Read every value below as a machine-learned estimate of what the stated method would give, not as a calculation or measurement. Some random noise has been added.

The relaxed interfacial work of separation obtained with surrogate r2SCAN+rVV10 for Al(111) deposited over O at a coverage of 0.25 ML on molybdenum disilicide-type MoSi2(101) (remark: this method has passed no lab check, and failed one on pairs that react) is about 2.4 J/m².
Modelling the Ag(111)/SiO2(001) (α-cristobalite structure) interface with Si at a coverage of 0.75 ML (remark: not checked against measurements) with surrogate r2SCAN, one finds that the work of separation is 1.33 J/m².
Checked the surrogate r2SCAN segregation energy (energy change on moving the dopant from inside the semiconductor to its most stable interface site) for one As atom in place of a host Si atom at the plane of contact between Pd5B2 and Si(001) (remark: an idealized interface) and got about -0.8 eV.
Surrogate HSE06 predicts the pairing energy (isolated neutral defects minus neutral pair, positive if bound) for Zn at an interstitial site and Co on the Si sublattice in adjacent positions in the SiGe, ordered as zinc blende (the real alloy is random) lattice to be 2.9 eV.
We report the surrogate r2SCAN dopant segregation energy (positive if the dopant prefers the semiconductor interior to every interface site) for Se substituting for Si at the Si(110) face beneath a layer of Nb (remark: an idealized interface) as about -2.2 eV.
For the Pd_i defect where Ni2Ga3 meets Si(001) (remark: an idealized interface), the energy of segregation (dopant at the optimal interface site minus dopant in the semiconductor) at the surrogate r2SCAN level of theory is about -1.86 eV.
Question: For Mg on the Si sublattice at the interface that Si(001) forms with ZrW2 (remark: an idealized interface), what is the segregation energy (energy change on moving the dopant from inside the semiconductor to its most stable interface site) in surrogate r2SCAN? Answer: -2.80 eV.
Modelling the CoAl(110)-on-B-ended aluminium diboride-type ScB2(0001) interface carrying Mg at 0.19 monolayer coverage (remark: this method has passed no lab check, and failed one on pairs that react) with surrogate r2SCAN+rVV10, one finds that the relaxed separation energy per unit area is about 1.3 J/m².
For the binding energy (neutral pair relative to its separate neutral parts, positive if bound) for P substituting for N adjacent to substitutional F on the N site in bulk hexagonal BN, the surrogate HSE06 value is 1.10 eV.
